monolayer SnS on Cu3Au(111) by ML-r2SCAN+rVV10 -> work of adhesion W_adh for rigid separation 1.0 J/m²
ordered In0.5Ga0.5P [P-4m2, No. 115], Ce_In center by ML-r2SCAN with HSE06 band edges (remark: further charges may be stable) -> (+/0) thermodynamic transition level above the valence band edge 0.3 eV
Pd4La3Si4 [Immm, No. 71] by ML-r²SCAN -> bulk resistivity at room temperature 70 μΩ-cm
V3B4 (001) on Sc2O3 (110) by ML-r2SCAN+rVV10 (remark: this method failed a lab check) -> ideal work of separation (W_sep) 2.1 J/m²